ML estimates for real and hypothetical materials (not simulated directly).

Q: What does ML-GGA-PBEsol give for Sc2Zr10Ga4P7Te (#166)?
A: The bulk modulus B0 is 124 GPa.

Task: estimate the ML-r²SCAN+rVV10 result for Ba8AuS2 (#12).
Answer: bulk modulus B0 10.9 GPa